Estimated by a model fitted to DFT

a monoclinic MoO2(100)/HoRh(110) stack was studied in estimated r2SCAN+rVV10, where its separation work equals 2.4 J/m2. a Ti5Al2C3(0001)/ScGe(111) stack was studied in estimated r2SCAN+rVV10, where its separation work equals 3.2 J/m2.